Estimated by a model fitted to DFT

## cubic LaCd(100)/hexagonal LaSeF(10$\bar{1}$2) stack
surrogate r2SCAN+rVV10 results
remark: this method failed a lab check: work of separation
work of separation per unit area: 1.5 J/m²

## body-centered cubic K(100)/orthorhombic Ni$_{2}$Si(001) stack
surrogate r2SCAN+rVV10 results
work of separation per unit area: 1.12 J/m²

## I4/mmm MoSi2(001) on I4/mcm Zr2Ni(101)
surrogate r2SCAN+rVV10 results
work of separation per unit area: 4.23 J/m²

## cubic HoTe(100)/cubic Nb$_{3}$Pt(110) stack
surrogate r2SCAN+rVV10 results
work of separation per unit area: 2.39 J/m²

## C2/m As2Te3(100) on P63/mmc TlInS2(0001)
surrogate r2SCAN+rVV10 results
work of separation per unit area: 0.22 J/m²

## Si-ended FeSi-type CoSi(111)–Sr(111) interface
surrogate r2SCAN+rVV10 results
remark: this method has passed no lab check, and failed one on pairs that react
interface separation energy: 2.49 J/m²

## cubic ZrRh$_{3}$(100)/hexagonal Ta$_{4}$AlC$_{3}$(0001) stack
surrogate r2SCAN+rVV10 results
work of separation per unit area: 5.91 J/m²

## orthorhombic TiSi(210)/hexagonal YCu$_{5}$(10$\bar{1}$0) stack
surrogate r2SCAN+rVV10 results
work of separation per unit area: 2.6 J/m²

## hexagonal Pt$_{2}$Si$_{3}$(10$\bar{1}$0)/D03 LaMg$_{3}$(100) stack
surrogate r2SCAN+rVV10 results
work of separation per unit area: 2.57 J/m²

## anti-Ruddlesden-Popper Na$_{4}$OI$_{2}$(001)/rhombohedral BaNiF$_{6}$(10$\bar{1}$0) stack
surrogate r2SCAN+rVV10 results
work of separation per unit area: 0.46 J/m²

## monoclinic ScAl$_{3}$N$_{4}$(010) [wurtzite (11-20)]/orthorhombic AlGaN$_{2}$(100) [wurtzite (11-20)] stack
surrogate r2SCAN+rVV10 results
work of separation per unit area: 4.84 J/m²

## I4/mmm Dy2O2Te(102) on I-42d CuBSe2(110)
surrogate r2SCAN+rVV10 results
work of separation per unit area: 0.62 J/m²

## cubic RbI(100)/monoclinic BiVO$_{4}$(010) stack
surrogate r2SCAN+rVV10 results
work of separation per unit area: 0.53 J/m²

## I4/mmm Hf3Te2(001) on Cmce Ga(001)
surrogate r2SCAN+rVV10 results
work of separation per unit area: 0.5 J/m²

## tetragonal HfH$_{2}$(101)/hexagonal YCu$_{5}$(10$\bar{1}$0) stack
surrogate r2SCAN+rVV10 results
work of separation per unit area: 2.03 J/m²

## Pm-3m Ti3InN(100) on P-3m1 Ti2O(0001)
surrogate r2SCAN+rVV10 results
work of separation per unit area: 4.15 J/m²

## I4/mmm Pt2Si(112) on Cmc21 Sr2Nb2O7(010)
surrogate r2SCAN+rVV10 results
remark: this method failed a lab check: work of separation
work of separation per unit area: 0.68 J/m²

## tetragonal Hf$_{2}$Si(001)/tetragonal LaOCl(001) stack
surrogate r2SCAN+rVV10 results
remark: this method failed a lab check: work of separation
work of separation per unit area: 0.91 J/m²

## body-centered cubic V(111)/orthorhombic KAuO$_{2}$(001) stack
surrogate r2SCAN+rVV10 results
remark: this method failed a lab check: work of separation
work of separation per unit area: 0.36 J/m²

## orthorhombic GeSe(100)/cubic SrTe(100) stack
surrogate r2SCAN+rVV10 results
work of separation per unit area: 0.45 J/m²

## tetragonal CuAu(001)/orthorhombic Cr$_{3}$C$_{2}$(100) stack
surrogate r2SCAN+rVV10 results
work of separation per unit area: 4.05 J/m²

## CdI2-type PdTe$_{2}$(0001)/cubic LaPb$_{3}$(111) stack
surrogate r2SCAN+rVV10 results
work of separation per unit area: 1.11 J/m²

## cubic Sc$_{4}$C$_{3}$(110)/cubic SrF$_{2}$(111) stack
surrogate r2SCAN+rVV10 results
work of separation per unit area: 1 J/m²

## cubic SrTe(100)/NaCl-type NaI(110) stack
surrogate r2SCAN+rVV10 results
work of separation per unit area: 0.3 J/m²

## hexagonal Ta$_{2}$GaC(0001)/rhombohedral MgB$_{9}$N(10$\bar{1}$1) stack
surrogate r2SCAN+rVV10 results
remark: this method failed a lab check: work of separation
work of separation per unit area: 4.38 J/m²

## Pm-3m TmIn3(111) on Pm-3m CuAu3(111)
surrogate r2SCAN+rVV10 results
work of separation per unit area: 2.24 J/m²

## body-centered cubic W(100)/rhombohedral BaGeF$_{6}$(10$\bar{1}$0) stack
surrogate r2SCAN+rVV10 results
remark: this method failed a lab check: work of separation
work of separation per unit area: 1.03 J/m²

## cubic ZrRh$_{3}$(111)/tetragonal TaP(001) stack
surrogate r2SCAN+rVV10 results
work of separation per unit area: 5.15 J/m²

## B1 HoS(100)/cubic RuAl(100) stack
surrogate r2SCAN+rVV10 results
work of separation per unit area: 3.09 J/m²

## Fd-3m Ti2C(110) on Imma BaPbO3(001)
surrogate r2SCAN+rVV10 results
remark: this method failed a lab check: work of separation
work of separation per unit area: 5.76 J/m²

## face-centered cubic Rh(110)/hexagonal TlInS$_{2}$(10$\bar{1}$0) stack
surrogate r2SCAN+rVV10 results
remark: this method failed a lab check: work of separation
work of separation per unit area: 2.17 J/m²

## B1 NdTe(100)/cubic Xe(111) stack
surrogate r2SCAN+rVV10 results
remark: this method failed a lab check: work of separation
work of separation per unit area: 0.13 J/m²